ML estimates for materials that may not exist (not simulated directly).

Formula & Space group & Theory & Result \\
\hline
Ag2HfTiO5 & P-1 & ML-r²SCAN & high-frequency dielectric constant ε$_∞$ (r2SCAN) 5.4 \\
BaYb$_2$NiO$_5$ & Immm, No. 71 & ML-r2SCAN+U and HSE06 & electronic dielectric constant 4.2 \\
BaZnCoO$_4$ & P2$_1$/m, No. 11 & ML-HSE06 & electronic dielectric constant 3.9 \\
Cs$_2$Y$_3$Zr$_3$Cu$_9$S$_{16}$ & P$\bar{3}$m1, No. 164 & ML-HSE06 & electronic dielectric constant 6.6 \\
CrHfWO$_6$ & P4$_2$nm, No. 102 & ML-HSE06 & electronic dielectric constant 5.4 \\
KO$_3$ & P2$_1$/c, No. 14 & ML-HSE06, on the structure from r2SCAN & electronic dielectric constant 2.2 \\
HgTa$_2$O$_6$ & Pbcn, No. 60 & ML-r2SCAN+U and HSE06 & electronic dielectric constant 4.8 \\
RbLuIn$_3$Sn$_3$Sb$_5$O$_{25}$ & P1, No. 1 & ML-HSE06 & electronic dielectric constant 3.4 \\
Mg$_7$MnGe$_4$O$_{16}$ & P$\bar{1}$, No. 2 & ML-r2SCAN+U and HSE06 & electronic dielectric constant 3.1 \\
RbAlF$_4$ & P2$_1$/m, No. 11 & ML-HSE06 & electronic dielectric constant 1.9 \\
Sr$_2$Ni$_3$O$_5$ & Cmmm, No. 65 & ML-HSE06 & electronic dielectric constant 4.6 \\
K$_3$Ba$_4$Zr$_2$Cu$_{13}$S$_{16}$ & I$\bar{4}$, No. 82 & ML-r²SCAN & electronic dielectric constant 6.6 \\
PtSi$_{15}$O$_{32}$ & C2, No. 5 & ML-r²SCAN & high-frequency dielectric constant ε$_∞$ (r2SCAN) 2.5 \\
NaLa(SeO$_4$)$_2$ & P$\bar{1}$, No. 2 & ML-r²SCAN & electronic dielectric constant 3.0 \\
KLuSb$_2$Se$_2$S$_4$ & P$\bar{1}$, No. 2 & ML-r²SCAN & electronic dielectric constant 7.2 \\
K2GeO3 & Cmc21 & ML-HSE06 & electronic dielectric constant 2.5 \\